A machine-learned model estimated all of the following values to approximate the stated functional; they are not calculations or measurements. Some random noise has been added.

The ML-DFT (r2SCAN) number for the minimum segregation energy (interface minus semiconductor interior, at the most favourable site) of the lanthanum/silicon(001) interface with an interstitial Zr atom (remark: an idealized interface) is -1.42 eV.
The value we adopt for the ML-r2SCAN+rVV10 relaxed separation work of the vanadium(110)/magnesium aluminate (001) interface after the addition of 7.7 S atoms per square nanometre (remark: this method failed a lab check: a work of adhesion's change between two substrates) is 0.41 J/m^2.
Applied to the lanthanum (fcc)/SiGe(110) heterointerface hosting substitutional C (remark: an idealized interface), ML-DFT (r2SCAN) gives the segregation energy (negative when the best interface site is more stable than a site inside the semiconductor) as -0.97 eV.
Next is a defect pair of a Nb interstitial defect and Sc at a substitutional site in diamond cubic Si, where ML-hybrid DFT (HSE06) puts the pairing energy (> 0 is attractive) for neutral pair from neutral constituents at 2.37 eV.
